amorphous Ta0.9Al0.1O2.4 on Si; ML-r2SCAN with hybrid band edges (remark: a learned potential made the glass; this method failed a lab check); ΔEc (Ta₀.₉Al₀.₁O₂.₄ relative to Si) 0.6 eV